Approximate values from a learned model for possibly hypothetical materials (not calculations):

compound & space group & theory & ΔH$_f$ [eV atom⁻¹] \\
\hline
Nb$_3$WIr$_4$ & Pmmm, no. 47 & ML-DFT (r2SCAN) & -0.51 \\
Gd$_2$CuO$_4$ & I4/mmm, no. 139 & ML-DFT (r2SCAN) & -2.86 \\
ReFeAlSi & Pm, no. 6 & ML-DFT (r2SCAN) & -0.21 \\
InSi$_6$BiTePt$_7$ & Cmmm, no. 65 & ML-DFT (r2SCAN) & -0.55 \\
La$_{12}$Ni$_3$Mo$_{14}$O$_{45}$ & P2$_1$/c, no. 14 & ML-r²SCAN+U & -2.73 \\
Sc3TiC2S2 & P3m1 & ML-DFT (r2SCAN) & -1.50 \\
Zr$_4$CoV & I422, no. 97 & ML-DFT (r2SCAN) & -0.02 \\
La$_6$Sc$_9$As$_7$Se$_8$ & Imma, no. 74 & ML-r²SCAN+rVV10 & -1.89 \\